Ca4I3BrF4 in C2/m, monoclinic by ML-r2SCAN+rVV10 => mh* 1.49 m_0